Compound & Symmetry & Theory & Bulk modulus [GPa] \\
\hline
ScFe$_{4}$Zn$_{2}$Al & R-3m & ML-DFT-r2SCAN & 115 \\
Ac$_{2}$NiS & Cmcm & ML-DFT-r2SCAN & 59 \\
Sc2RuSi & P4/mmm & ML-DFT-r2SCAN & 126 \\
Mn5Pt4Cu & P4/mmm & ML-DFT-r2SCAN & 165 \\
GaIr(OH)$_{6}$ & P2$_{1}$ & ML-DFT-r2SCAN & 97 \\
YHI$_{2}$ & P6$_{3}$/mmc & ML-r2SCAN+rVV10 & 26.6 \\
Ac$_{2}$PtSe & R-3m & ML-r2SCAN+rVV10 & 67 \\
Li$_{2}$CuSb & F-43m & ML-r2SCAN+rVV10 & 60 \\
Ba$_{3}$ZrTaCu$_{2}$As$_{6}$ & P3m1 & ML-DFT-r2SCAN & 65 \\
CoFe4Al8 & I4/mmm & ML-DFT-r2SCAN & 131 \\
Li$_{6}$GdSc$_{2}$Al$_{3}$C$_{3}$O$_{6}$ & R3m & ML-DFT-r2SCAN & 133 \\
In$_{2}$CuAuBr$_{8}$ & P4$_{2}$/m & ML-r2SCAN+rVV10 & 13.4 \\
MgCo$_{2}$Be$_{8}$Si & P-4m2 & ML-DFT-r2SCAN & 151 \\
TbIrSn & P-62m & ML-DFT-r2SCAN & 131 \\
Cu$_{2}$RhO$_{2}$F & P2/m & ML-DFT-r2SCAN & 113 \\
ScAlB3 & P3m1 & ML-DFT-r2SCAN & 169 \\